Formula, Space group, Theory, Real part of the refractive index for E ∥ c at 589 nm
BeCdTe2, #33, ML-r²SCAN+rVV10 shifted to the HSE06 gap, 2.89
LiGd4AlO8, #65, ML-r²SCAN shifted to the HSE06 gap, 2.02
MgAu2SnS4, #111, ML-r²SCAN shifted to the HSE06 gap + spin-orbit coupling, 2.86
NaBiMgO4, #74, ML-r²SCAN shifted to the HSE06 gap, 1.99
K2AgCoF6, #71, ML-r²SCAN+U shifted to the HSE06 gap, 1.90
Eu2(CN2)F2, #164, ML-r²SCAN shifted to the HSE06 gap, 2.14
Cs6Rb2Cu9Sb3, #12, ML-r²SCAN+rVV10 shifted to the HSE06 gap, 3.27
La3WO7, #20, ML-r²SCAN+U shifted to the HSE06 gap, 2.26